Crystal	Space group	Theory	Remark	Result
IrGa on CdZnTe2(001)	-	ML-r2SCAN with HSE06 band edges	this method failed a lab check	electron barrier 0.7 eV
RbAu5Sn2	Immm	ML-DFT (r2SCAN)	-	phonon-limited resistivity at 300 K 35 μΩ cm
CaCuAgGa2	I-4m2, No. 119	ML-DFT (r2SCAN)	-	energy of formation -0.3 eV/atom
InAs/ZnSe0.0625Te0.9375 on GaSb(001)	-	ML-HSE06+SOC	this method failed a lab check	hole barrier from the first layer into the second 0.1 eV
monolayer WSi2N4 on Ru(0001)	-	ML-r2SCAN+rVV10 with HSE06 band edges	this method failed a lab check	electron barrier 1.0 eV
(0 0 1) BaPdSn surface	Pnma, No. 62	ML-DFT (r2SCAN)	-	work function 2.6 eV
RaNbVNi2O8	I-42d, No. 122	ML-r2SCAN+U	-	bulk modulus 112 GPa
Ag2Bi2TeSe	Pnma, No. 62	ML-DFT (r2SCAN)	-	energy of formation -0.1 eV/atom